All values below are estimates from a machine-learned model of what the named method would give, not calculations or measurements. Some random noise has been added.

Density functional theory with ML-estimated HSE puts the binding energy (positive if they attract) (between neutral defects) for a Si–Zn defect pair (Si_Zr–Znᵢ) in baddeleyite (ZrO₂) at 2.0 eV.
Based on ML-estimated HSE, the binding energy (positive if they attract) (between neutral defects) for Sb on As's site next to vanadium on Ga's site in zinc-blende GaAs (F-43m) is estimated at about 0.0 eV.
For a pair made of the chlorine interstitial and the boron interstitial in zinc-blende GaAs (No. 216), ML-estimated HSE gives the binding energy (positive if they attract) (between neutral defects) as about 2.0 eV.
For the binding energy (positive if they attract) (between neutral defects) of a hafnium–tungsten defect pair (Hfᵢ–Wᵢ) in tetragonal SrTiO₃ (No. 140), ML-estimated HSE yields 0.8 eV.
The binding energy of the complex for neutral defects (energy released on pairing) that ML-estimated HSE assigns to interstitial Hf next to interstitial Sc in wurtzite ZnO (P63mc) is about -0.15 eV.
Based on ML-estimated HSE, the E$_{bind}$ (isolated defects minus complex) for neutral defects for Ga$_{Mo}$–Te$_{S}$ in molybdenite (molybdenum disulfide) (P6$_3$/mmc, #194) is estimated at about 0.0 eV.
The ML-estimated HSE data give the binding energy (drop in energy from two distant neutral defects to one neutral pair) for the magnesium-on-W substitution as a nearest neighbour of the platinum adatom in WSe2 monolayer as 2.32 eV.
Next is a Se–Li defect pair (Se_N–Li_i) in wurtzite GaN (P6_3mc, #186), where ML-estimated HSE puts the binding energy (positive if they attract) (between neutral defects) at 0.5 eV.
